A fitted model's guesses for known or invented materials (not calculations).

amorphous silicon-arsenic-tellurium-sulfur (11 at.% Si, 16 at.% As, 10 at.% Te and 63 at.% S) / ML-r2SCAN+D3 (remark: a learned potential made the glass) / per-atom formation energy -0.2 eV/atom
rhombohedral Al2AsP (R3m), Va_P center / ML-DD-RSH-CAM (remark: further charges may be stable) / E(1+/0) - E_VBM 1.5 eV
monoclinic Cu2RbBrCl2 (P21/m) / ML-r2SCAN+rVV10 / effective hole mass 8 m_0
Pd2CuAg (P63/mmc) / ML-r2SCAN / ωp 5.9 eV